| formula | method | remark | density ρ [g/cm3] |
|---|---|---|---|
| amorphous KSiAlMgOx (K:Si:Al:Mg = 35:24:21:20) | ML-r2SCAN+rVV10 | a learned potential made the glass | 2.49 |
| amorphous Zr-Hf-Mg-O-N (cation ratio Zr:Hf:Mg = 47:45:8, N/(N+O) = 0.07) | ML-r2SCAN+rVV10 | a learned potential made the glass | 7.28 |
| amorphous PWOx (P:W = 72:28) | ML-r2SCAN+rVV10 | a learned potential made the glass | 3.67 |
| amorphous SiTiBLaOx (Si:Ti:B:La = 71:11:10:8) | ML-r2SCAN+rVV10 | a learned potential made the glass | 2.68 |
| amorphous Ag13Ba53Ge34 | ML-r2SCAN+rVV10 | a learned potential made the glass | 5.21 |
| amorphous Sn50Pd28Ga22 oxide | ML-r2SCAN+rVV10 | a learned potential made the glass | 6.24 |
| amorphous Mo56Al44 oxide | ML-r2SCAN+rVV10 | a learned potential made the glass | 4.25 |
| amorphous Hf61Al39 oxynitride with 30% N | ML-r2SCAN+rVV10 | a learned potential made the glass | 7.76 |